Estimates for ideal, clean interfaces

| Formula | Theory | Remark | Result |
|---|---|---|---|
| P-3m1 Ta2C(0001) on I4/mcm V5Si3(110) | surrogate r²SCAN+rVV10 | - | separation work 4.93 J m-2 |
| anti-ThCr2Si2-type La2BiO2(101)/cubic GaP(100) interface | surrogate r²SCAN+rVV10 | this method failed a lab check: work of separation | separation work 1.1 J m-2 |
| oP10-CrB4(100)/bcc V(110) interface | surrogate r²SCAN+rVV10 | - | separation work 6.89 J m-2 |
| Fm-3m Ag(111) on P4/nmm LaOBr(001) | surrogate r²SCAN+rVV10 | this method failed a lab check: work of separation | separation work 0.38 J m-2 |
| Heusler Co2MnSn(111)/cubic BaZrO3(110) interface | surrogate r²SCAN+rVV10 | this method failed a lab check: work of separation | separation work 1.83 J m-2 |
| hexagonal AlB2(10-11)/cubic CsF(100) interface | surrogate r²SCAN+rVV10 | this method failed a lab check: work of separation | separation work 0.7 J m-2 |
| I4/mmm Y2BiO2(103) on R-3m Sb(0001) | surrogate r²SCAN+rVV10 | - | separation work 0.59 J m-2 |
| Re(0001)/Sc-ended ScB2(11−21) (aluminium diboride structure) | surrogate r²SCAN+rVV10 | this method has passed no lab check, and failed one on pairs that react | ideal work of separation (W_sep) 2.97 J m-2 |